According to ML-HSE06+SOC, a Si1−xGex (x = 0.8125)/GaAs heterostructure, pseudomorphic on GaAs(110) (remark: this method failed a lab check) has an electron barrier from the first layer into the second of 0.02 eV.